* melt-quenched amorphous Zr–As–Te–Se (25 at.% Zr, 34 at.% As, 33 at.% Te and 8 at.% Se): ML-r2SCAN with HSE06's shift (remark: a learned potential made the glass; this method failed a lab check) predicted Tauc optical gap 1.18 eV
* SrGeO3–LaScO3 heterointerface on a (001) KTaO3 substrate: an ML model of a dielectric-dependent hybrid with spin–orbit coupling (remark: this method failed a lab check) band offset CBM(LaScO3) − CBM(SrGeO3) 3.95 eV
* amorphous Si72Hf25Ca3 oxide: ML-r²SCAN (remark: a learned potential made the glass) total dielectric constant (electronic + ionic) 6.18
* intermetallic CeYHf (space group C2/m), (001) surface: ML-r²SCAN vacuum work function 3.02 eV
* calcium zinc oxide (CaZnO2) (space group P3121): ML-HSE06 predicted energy band gap 4.03 eV
* Lu2HfO5 (space group Cmcm), Nb on Hf's site: ML-r2SCAN with HSE06 band edges (remark: further charges may be stable) (0/1-) CTL above the VBM 4.89 eV
* intermetallic TbCoSn2 (space group P-1), V_Co^× center, μ_Co at the Co-rich limit: ML-r²SCAN energy of formation 0.09 eV
* GaHfNbO6 (space group P42nm): ML-r²SCAN average electron effective mass 1.54 m_e
* intermetallic RuPdGa2 (space group P-421m): ML-r2SCAN+rVV10 modulus of rigidity 76 GPa
* Cd(10-10)/monolayer α-In2Se3 (tetrahedral In down) junction: ML-r2SCAN+rVV10 unrelaxed work of separation W_sep 0.32 J/m²
* CaS(100) [Fm-3m]/As2Te3(001) [C2/m] heterointerface: ML-r2SCAN+rVV10 with HSE06 band edges band offset VBM(CaS) − VBM(As2Te3) -0.93 eV
* SrFeSi2O6 (space group Ama2), Sr vacancy migration, ion charge: 2, path: the easiest: ML-r2SCAN on a learned potential's paths migration energy 1.97 eV
* F-43m GaP(110) on R-3m Ba2NF(10-14): ML-r2SCAN+rVV10 with HSE06 band edges band offset VBM(GaP) − VBM(Ba2NF) -0.24 eV
* Rb5Ag5Br2Cl8 (space group P1): ML-HSE06 predicted energy band gap 3.32 eV
* CsAgAl2Te4 (space group C2/c): ML-r2SCAN+rVV10 Tr(κL)/3 of the isotopically pure material at room temperature (BTE, r2SCAN functional) 0.40 W/m·K
* aluminum titanium oxide (Al2TiO5) (space group Pnma), (001) surface, from the bulk band edges: ML-HSE06 IP 8.95 eV